Estimates for ideal, clean interfaces

formula	theory	remark	result
R-3m SmSI(0001) on R-3m RbTmS2(10-14)	estimated r2SCAN+rVV10	-	work of separation per unit area 0.3 J m⁻²
Pnma PtSi(101) on P63/mmc Zr(10-10)	estimated r2SCAN+rVV10	-	work of separation per unit area 4.1 J m⁻²
Pt3Si(10-1) (C2/m)/SrRuO3(100) (Pnma) interface	estimated r2SCAN+rVV10	-	work of separation per unit area 2.6 J m⁻²
NdHg(110) (Pm-3m)/Pt5Se4(001) (P21/c) interface	estimated r2SCAN+rVV10	-	work of separation per unit area 2.3 J m⁻²
ErMg(111) (Pm-3m)/VIr3(111) (Pm-3m) interface	estimated r2SCAN+rVV10	-	work of separation per unit area 3.9 J m⁻²
P63/mmc Mg(0001) on I4/mmm MoSi2(001)	estimated r2SCAN+rVV10	-	work of separation per unit area 2 J m⁻²
Pm-3m HoTl(110) on Pna21 ZnGeN2(010)	estimated r2SCAN+rVV10	this method failed a lab check: work of separation	work of separation per unit area 2.3 J m⁻²
YRh2(100) (Fd-3m)/NdRhO3(100) (Pnma) interface	estimated r2SCAN+rVV10	this method failed a lab check: work of separation	work of separation per unit area 3.6 J m⁻²
Cmcm Fe3Al2Si4(010) on Pm-3m PdCu3(110)	estimated r2SCAN+rVV10	-	work of separation per unit area 4 J m⁻²
CoGa3(001) (P42/mnm)/SrHBr(001) (P4/nmm) interface	estimated r2SCAN+rVV10	this method failed a lab check: work of separation	work of separation per unit area 0.4 J m⁻²
Ru(10-10) (P63/mmc)/GeSe(100) (Pnma) interface	estimated r2SCAN+rVV10	this method failed a lab check: work of separation	work of separation per unit area 2.6 J m⁻²
BaAg5(10-10) (P6/mmm)/NaHF2(11-20) (R-3m) interface	estimated r2SCAN+rVV10	this method failed a lab check: work of separation	work of separation per unit area 0.5 J m⁻²
PdCoO2(0001) (R-3m)/ZrIr3(100) (Pm-3m) interface	estimated r2SCAN+rVV10	-	work of separation per unit area 5.4 J m⁻²
Nb(110) on HfN(001) (rock salt structure)	estimated r2SCAN+rVV10	this method has passed no lab check, and failed one on pairs that react	interface separation energy 3.3 J m⁻²
Ti8C5(01-12) (R-3m)/YF3(010) (Pnma) interface	estimated r2SCAN+rVV10	this method failed a lab check: work of separation	work of separation per unit area 0.7 J m⁻²
WC(11-20) (P-6m2)/Sr2Ge(100) (Pnma) interface	estimated r2SCAN+rVV10	this method failed a lab check: work of separation	work of separation per unit area 2 J m⁻²